Surrogate-model predictions

formula & functional & remark & work of separation W$_{sep}$ [J m-2] \\
\hline
Fm-3m Au(111) on R-3c CaCO3(0001) & ML-r2SCAN+rVV10 & this method failed a lab check: work of separation & 0.54 \\
P-421c Pd4S(110) on I4/mmm Gd2BiO2(101) & ML-r2SCAN+rVV10 & - & 2.44 \\
VTc(110) (Pm$\bar{3}$m) on Al(110) (Fm$\bar{3}$m) & ML-r2SCAN+rVV10 & - & 3.78 \\
Pm-3n V3Ge(110) on P4/mmm NbIr(101) & ML-r2SCAN+rVV10 & - & 4.85 \\
NdCd(111) (Pm$\bar{3}$m) on YB$_{12}$(111) (Fm$\bar{3}$m) & ML-r2SCAN+rVV10 & - & 3.75 \\
In(001) (I4/mmm) on Ti$_9$Se$_2$(010) (Pbam) & ML-r2SCAN+rVV10 & - & 1.91 \\
Co$_2$MnSi(211) (Fm$\bar{3}$m) on WSe$_2$(0001) (P6$_3$/mmc) & ML-r2SCAN+rVV10 & this method failed a lab check: work of separation & 0.78 \\
V$_3$Si(110) (Pm$\bar{3}$n) on Pt$_2$Ge(10$\bar{1}$0) (P$\bar{6}$2m) & ML-r2SCAN+rVV10 & - & 5.2 \\